Estimated by a model fitted to DFT

[estimated r2SCAN+rVV10] C49 ZrSi2(001) grown on rhombohedral SnSb2Te4(0001) (remark: this method failed a lab check: work of separation): work of separation (WoS) = 0.7 J/m2